Estimates for ideal, clean interfaces

[ML-estimated r²SCAN+rVV10] Pnma NdBO3(011) on I4/mmm Li2CN2(101): work of separation = 0.93 J/m²
[ML-estimated r²SCAN+rVV10] Fm-3m RbI(100) on P-4m2 AlGaAs2(100) [zincblende (110)]: work of separation = 0.25 J/m²
[ML-estimated r²SCAN+rVV10] trigonal Te(10-10) with an orthorhombic Ag3Sn(001) overlayer (remark: this method failed a lab check: work of separation): work of separation = 0.55 J/m²
[ML-estimated r²SCAN+rVV10] tetragonal AlInAs2(001) [zincblende (100)] with a CsCl-type TbMg(100) overlayer (remark: this method failed a lab check: work of separation): work of separation = 2.42 J/m²
[ML-estimated r²SCAN+rVV10] P-AuBr(001) with a rhombohedral Ba3As2O8(0001) overlayer: work of separation = 0.22 J/m²
[ML-estimated r²SCAN+rVV10] cubic ZrOS(110) with an orthorhombic HfGeTe4(010) overlayer: work of separation = 0.32 J/m²
[ML-estimated r²SCAN+rVV10] orthorhombic Ca2Si(001) with an orthorhombic Pd7Se4(010) overlayer (remark: this method failed a lab check: work of separation): work of separation = 2.22 J/m²
[ML-estimated r²SCAN+rVV10] tetragonal Zr3GeO8(001) with a cubic ZrN(100) overlayer (remark: this method failed a lab check: work of separation): work of separation = 2.26 J/m²
[ML-estimated r²SCAN+rVV10] anti-ThCr2Si2-type Gd2BiO2(101) with an orthorhombic Y3Ge5(010) overlayer: work of separation = 1.4 J/m²
[ML-estimated r²SCAN+rVV10] Cmcm YGe3(010) on Pm-3m VRh3(111): work of separation = 4.09 J/m²
[ML-estimated r²SCAN+rVV10] β-BeO2H2(101) with a face-centered cubic Rh(111) overlayer (remark: this method failed a lab check: work of separation): work of separation = 0.63 J/m²
[ML-estimated r²SCAN+rVV10] cubic RuTe2(111) with a hexagonal Hf3Al3C5(0001) overlayer (remark: this method failed a lab check: work of separation): work of separation = 2.01 J/m²
[ML-estimated r²SCAN+rVV10] normal spinel MgIn2S4(100) with a cubic LaRu2(100) overlayer (remark: this method failed a lab check: work of separation): work of separation = 2.83 J/m²
[ML-estimated r²SCAN+rVV10] chalcopyrite CuAlTe2(110) with a pyrite-type PtAs2(110) overlayer: work of separation = 1.31 J/m²
[ML-estimated r²SCAN+rVV10] P6/mmm YbSi2(10-11) on Pm-3m TbHg(100): work of separation = 2.3 J/m²
[ML-estimated r²SCAN+rVV10] rhombohedral BiFeO3(11-20) with a cubic V3Sb(110) overlayer (remark: this method failed a lab check: work of separation): work of separation = 4.51 J/m²